Surrogate-model predictions for known or invented materials.

crystalline Au3Mo on amorphous HfSiO4 with 2 O/nm² between them
functional: ML-r2SCAN meta-GGA
remark: a learned potential made the glass; this method failed a lab check
effective work function: 5.45 eV